Approximate values: calculated results with some random noise added.

Going by approximate HSE06, the metastable charge-state transition level (+2/+3) under the CBM for the Li-N pair (Li_Zn–N_O) in B4 zinc oxide (remark: the host may rearrange around Li_Zn–N_O(+2)) should be 2.45 eV.
System: the Mg-N pair (Mg_Ti–N_O) in anatase titanium dioxide (I4₁/amd); functional: approximate HSE06; metastable charge-state transition level (0/+1) under the CBM: about 1.58 eV.
Note on N on O's site next to Si on Hf's site in HfZrO4 (Pc, an ordered alloy) (remark: N_O–Si_Hf(+7) may not be converged): metastable charge-state transition level (+6/+7) under the CBM with approximate HSE06 is about 4.10 eV.
Approximate HSE06 puts the metastable charge-state transition level (0/+1) under the CBM for a vacancy of Hf next to interstitial H in HfSiO4 (I41/amd) (remark: the host may rearrange around v_Hf–H_i(+1)) at 5.32 eV.
Within the approximate HSE06 approximation, the metastable charge-state transition level (−1/0) under the CBM for the Mg-vacancy pair (Mg_Zn–V_Ga) in IGZO (P2/m, long-range-ordered alloy) (remark: the host may rearrange around Mg_Zn–v_Ga(0)) takes the value 1.4 eV.
